Surrogate-model predictions

zinc tin antimonide (110) [I4̄2d] on a gadolinium aluminate (100) [Pnma] substrate
functional: estimated r2SCAN+rVV10
W_sep: 0.56 J/m²

La₂BiO₂(101) [I4/mmm] on a Cu₃AsS₄(010) [Pmn2₁] substrate
functional: estimated r2SCAN+rVV10
remark: this method failed a lab check: work of separation
W_sep: 1.43 J/m²

Pt₂B(101̄0) [P6₃/mmc] on a molybdenum diselenide (0001) [P6₃/mmc] substrate
functional: estimated r2SCAN+rVV10
remark: this method failed a lab check: work of separation
W_sep: 0.85 J/m²

P3221 SiO2(01-11) on P42/mnm SnO2(101)
functional: estimated r2SCAN+rVV10
W_sep: 1.71 J/m²

C2/m TaAs2(10-1) on P4/mmm FePt(001)
functional: estimated r2SCAN+rVV10
W_sep: 3.58 J/m²

NdGa₂(101̄2) [P6/mmm] on a calcium(110) [Fm3̄m] substrate
functional: estimated r2SCAN+rVV10
W_sep: 1.76 J/m²

protactinium(110) [I4/mmm] on a HoHg(100) [Pm3̄m] substrate
functional: estimated r2SCAN+rVV10
W_sep: 2.87 J/m²

R32 Ni3S2(10-11) on Pm-3m TbHg(110)
functional: estimated r2SCAN+rVV10
W_sep: 2.31 J/m²

Co₂MnGa(110) [Fm3̄m] on an iron diselenide (101) [Pnnm] substrate
functional: estimated r2SCAN+rVV10
remark: this method failed a lab check: work of separation
W_sep: 2.12 J/m²

Fm-3m InTe(110) on I-42m Cu2HgSiTe4(103)
functional: estimated r2SCAN+rVV10
remark: this method failed a lab check: work of separation
W_sep: 0.53 J/m²

tantalum(110)/molybdenum mononitride (101̄1) (δ-MoN type)
functional: estimated r2SCAN+rVV10
remark: this method has passed no lab check, and failed one on pairs that react
W_sep: 4.62 J/m²

Pnma BaI2(100) on R-3c NdAlO3(01-12)
functional: estimated r2SCAN+rVV10
W_sep: 0.88 J/m²